# Predictions of a model fitted to DFT for possibly hypothetical materials (not calculations)

* TaO(VO4) [Pca21]: ML-HSE06 predicted energy band gap 3.51 eV
* trigonal Al2SeS2 [P3m1]: ML-G0W0 with spin-orbit coupling predicted energy band gap 3.16 eV
* rhombohedral PtCdBa3O6 [R-3c]: ML-GW (G₀W₀@r2SCAN) predicted energy band gap 4.19 eV
* monoclinic Tl6AtBr5 [C2/m]: ML-HSE06 predicted energy band gap 2.50 eV
* orthorhombic CrSeO4 [Cmmm]: ML-HSE06 predicted energy band gap 0.59 eV
* triclinic Be2Ti2Mg3La2N8 [P1]: ML-HSE06 predicted energy band gap 2.94 eV
* Y2PdAg6 [C2/m]: ML-HSE06 predicted energy band gap 0.00 eV
* tetragonal NiK2H4 [I4/mmm]: ML-HSE06 predicted energy band gap 3.11 eV
* rhombohedral Ti8Hg6PbSrO24 [R3]: ML-HSE06 predicted energy band gap 3.04 eV
* monoclinic Sn2Sr5O7 [Cm]: ML-HSE06 predicted energy band gap 2.42 eV
* triclinic RbHRuCO [P1]: an ML model of an optimally tuned hybrid predicted energy band gap 2.22 eV
* C2H10N2OS3W [P21/c]: ML-HSE06 predicted energy band gap 3.16 eV
* NiSnSe4 [C2/m]: ML-HSE06 predicted energy band gap 0.00 eV
* monoclinic Sc3RbTe5 [C2/m]: ML-HSE06 predicted energy band gap 0.99 eV
* rhombohedral Bi6Ca8Sr [R-3]: ML-HSE06 predicted energy band gap 1.24 eV
* cubic SmS [Fm-3m]: ML-HSE06 (remark: 4f levels left out) predicted energy band gap 0.00 eV
* rhombohedral TaAgN2 [R-3]: ML-HSE06 predicted energy band gap 2.48 eV
* ScLiSi2O6 clinopyroxene [C2/c]: ML-HSE06 predicted energy band gap 7.10 eV
* rhombohedral MoTa12O33 [R-3m]: ML-HSE06 predicted energy band gap 3.80 eV
* NiZnGaGe [P42nm]: ML-HSE06 predicted energy band gap 0.00 eV
* TlFe2F11 [Ibam]: ML-HSE06 predicted energy band gap 2.27 eV
* monoclinic PtAgCuCoO6 [C2/c]: ML-HSE06 predicted energy band gap 0.45 eV
* triclinic Bi10Cu6CdSr3O32 [P-1]: ML-GW (G₀W₀@r2SCAN) predicted energy band gap 0.52 eV
* monoclinic In3P3Cl2 [C2/m]: ML-HSE06 predicted energy band gap 1.70 eV